Output of a DFT surrogate for real and hypothetical materials (not calculations).

With ML-DFT (r2SCAN), we obtain for Sr2HfTiN4 [P2/m] an electron Frohlich coupling of 1.0.

Calculations on Y2Rh4ZnAl3 [P-4m2] with ML-DFT (r2SCAN) yield an absorption of a small sphere in water (700 to 1350 nm) of 5.0 μm²/μm³.